Learned estimates of DFT results for materials that may not exist (not calculations).

Calculations on amorphous Si0.49La0.44Ti0.07Ox with ML-r2SCAN+rVV10 (remark: a learned potential made the glass) yield a formation energy of -3.40 eV/atom.

Calculations on the AsBiO4(101) surface in #141 with ML-r2SCAN+rVV10 yield an ionization potential of 6.35 eV.

With ML-r2SCAN, we obtain for SrCdAl in C2/m a resistivity at 300 K of 34.9 μΩ cm.

With ML-r2SCAN+rVV10, we obtain for the AsLi2PSe4(20-21) surface in #156 a surface energy of 0.35 J/m².